Machine-learning estimates, not calculations

estimated DFT-r2SCAN gives W migration by the interstitial mechanism in ZnS (space group F-43m) (zinc-blende, charge +2) a migration barrier of 1.24 eV.
ML-estimated DFT-HSE06 gives the Sn-vacancy pair (Sn_Zn–v_Zn) in zinc-blende ZnSe (space group F-43m, No. 216) a binding energy (positive if they attract) (between neutral defects) of 3.58 eV.
ML-predicted DFT-HSE06 predicts that the Cu-Na pair (Cu_Hf–Na_i) in HZO (space group Pc, No. 7) (ordered alloy structure) has a binding energy (positive if they attract) (Cu_Hf(+1) + Na_i(+1) → Cu_Hf–Na_i(+2)) of 0.56 eV.
ML-DFT-HSE06 predicts that the Ca-Sr pair (Ca_Ti–Sr_Ti) in anatase titanium dioxide (space group I41/amd, No. 141) has a binding energy (positive if they attract) (Ca_Ti(-2) + Sr_Ti(-2) → Ca_Ti–Sr_Ti(-4)) of -0.37 eV.
ML-DFT-HSE06 predicts that the Fe-H pair (Fe_B–H_i) in hexagonal boron nitride has a binding energy (positive if they attract) (between neutral defects) of 3.34 eV.
ML-predicted DFT-HSE06 gives vacancy-assisted diffusion of substitutional Si on Ge sites in germanium (space group Fd-3m, No. 227) (diamond-cubic, -2 charge state) a migration barrier of 1.21 eV.
estimated DFT-HSE06 predicts that the As-Ge pair (As_N–Ge_Al) in wurtzite aluminum nitride (space group P63mc, No. 186) (remark: shallow levels aren't counted) has a transition level above valence band (+1/-1) of 4.53 eV.
ML-predicted DFT-HSE06 gives the Ag-Si pair (Ag_Ga–Si_Ga) in ZB gallium arsenide a binding energy (positive if they attract) (Ag_Ga(-1) + Si_Ga(+1) → Ag_Ga–Si_Ga(0)) of 0.42 eV.